Estimates, from a fitted model

ML-estimated band gap [eV]
BBr$_{2}$KMg$_{2}$O$_{3}$ | 6.69
K3Ta2GeS11 | 2.24
Bi0.75Sb1.25Te2S | 0.33
Te$_{0.03}$Hf$_{0.97}$O$_{2}$ | 5.39
Ba$_{0.9}$Sr$_{0.1}$O | 4.16
CdGeSrTe$_{4}$ | 1.09
SbS$_{0.2}$O$_{0.8}$I | 1.98
Mn2S6O | 2.21
KLaO$_{8}$Te$_{3}$ | 3.69
ScGe$_{0.03}$N$_{0.97}$ | 1.17
PdBr2O6 | 1.83
Al$_{4}$B$_{14}$O$_{33}$Sr$_{6}$ | 5.62
Ba2Y6Cu2O13 | 2.36
Gd2FeSO6 | 2.52
Au$_{2}$Br$_{11}$Rb$_{3}$ | 1.71
NaO$_{4}$PPb | 4.42
Ba2Sb2S3O2 | 2.40
Ca$_{0.7}$Sr$_{0.3}$Al$_{2}$S$_{4}$ | 4.32
Ge0.62Pb0.38Se | 0.82
Sr0.9Ca0.1CuO2 | 1.32
As$_{2}$Ca$_{3}$ | 1.56
CdI$_{1.8}$Cl$_{0.2}$ | 3.48
BCeS$_{3}$Se$_{2}$Sr$_{2}$ | 2.39
Cd$_{0.71}$Zn$_{0.29}$Te | 1.69
GeLiPS$_{5}$ | 2.97
CsNa$_{5}$Te$_{3}$ | 2.53
Cs$_{2}$Mg$_{3}$Te$_{4}$ | 3.22
Br$_{6}$SSn$_{4}$ | 2.63
Al4SiGe4 (P63mc) | 1.07
KSrPSe4 | 2.76
Cd$_{0.97}$Mg$_{0.03}$Se$_{2}$O$_{5}$ | 4.21
Br$_{2}$CoO$_{6}$ | 3.73